# Estimates from a network trained on simulations for real and hypothetical materials

We ran ML-HSE06+SOC on the Ga0.8125Al0.1875N/Al0.75In0.25N interface, pseudomorphic on ZnO(0001) (remark: this method failed a lab check) and found that its conduction band offset E_c(In0.25Al0.75N) − E_c(Al0.1875Ga0.8125N) is -0.04 eV.
When the Ga0.9375In0.0625As/InP interface, pseudomorphic on GaAs(001) is calculated with ML-HSE06+SOC (remark: this method failed a lab check), the conduction band offset E_c(InP) − E_c(In0.0625Ga0.9375As) is -0.06 eV.
We ran ML-HSE06+SOC on the In0.625Ga0.375As0.6875P0.3125/Cd0.4375Mg0.5625S0.5Se0.5 interface, pseudomorphic on In0.1875Al0.8125As(001) (remark: this method failed a lab check) and found that its conduction band offset E_c(Cd0.4375Mg0.5625S0.5Se0.5) − E_c(In0.625Ga0.375As0.6875P0.3125) is 0.36 eV.
We ran ML-HSE06+SOC on In0.75Al0.0625Ga0.1875P/In0.375Al0.625As0.125P0.875 on GaAs(001) (remark: this method failed a lab check) and found that its conduction band offset E_c(In0.375Al0.625As0.125P0.875) − E_c(In0.75Al0.0625Ga0.1875P) is 0.10 eV.
When In0.3125Ga0.6875P/Al0.875Ga0.125As0.6875Sb0.3125 on GaAs(001) is calculated with ML-HSE06+SOC (remark: this method failed a lab check), the conduction band offset E_c(Al0.875Ga0.125As0.6875Sb0.3125) − E_c(In0.3125Ga0.6875P) is -0.13 eV.
When the In0.5Al0.375Ga0.125As/In0.4375Al0.5625P0.625Sb0.375 interface, pseudomorphic on GaSb(110) is calculated with ML-HSE06+SOC (remark: this method failed a lab check), the conduction band offset E_c(In0.4375Al0.5625P0.625Sb0.375) − E_c(In0.5Al0.375Ga0.125As) is 0.62 eV.
When the Hg0.3125Zn0.6875S0.3125Se0.6875/Al0.4375In0.5625P interface, pseudomorphic on In0.375Al0.625P(001) is calculated with ML-HSE06+SOC (remark: this method failed a lab check), the conduction band offset E_c(In0.5625Al0.4375P) − E_c(Hg0.3125Zn0.6875S0.3125Se0.6875) is 0.73 eV.
When the In0.4375Ga0.5625As0.5625P0.4375/In0.5625Al0.25Ga0.1875As0.0625P0.9375 interface, pseudomorphic on GaAs(001) is calculated with ML-HSE06+SOC (remark: this method failed a lab check), the conduction band offset E_c(In0.5625Al0.25Ga0.1875As0.0625P0.9375) − E_c(In0.4375Ga0.5625As0.5625P0.4375) is 0.36 eV.
We ran ML-HSE06+SOC on the In0.25Al0.375Ga0.375As/Ga0.625In0.375P interface, pseudomorphic on Al0.5Ga0.5P(001) (remark: this method failed a lab check) and found that its conduction band offset E_c(In0.375Ga0.625P) − E_c(In0.25Al0.375Ga0.375As) is 0.14 eV.
When the In0.4375Ga0.5625As0.0625P0.9375/AlP0.3125As0.6875 interface, pseudomorphic on GaAs(001) is calculated with ML-HSE06+SOC (remark: this method failed a lab check), the conduction band offset E_c(AlAs0.6875P0.3125) − E_c(In0.4375Ga0.5625As0.0625P0.9375) is -0.18 eV.
When Al0.375Ga0.625As/Ge on Si0.28125Ge0.71875(001) is calculated with ML-HSE06+SOC (remark: this method failed a lab check), the conduction band offset E_c(Ge) − E_c(Al0.375Ga0.625As) is -0.18 eV.
When the AlSb0.6875As0.3125/Al0.6875In0.3125As interface, pseudomorphic on In0.375Al0.625As(001) is calculated with ML-HSE06+SOC (remark: this method failed a lab check), the conduction band offset E_c(In0.3125Al0.6875As) − E_c(AlAs0.3125Sb0.6875) is -0.02 eV.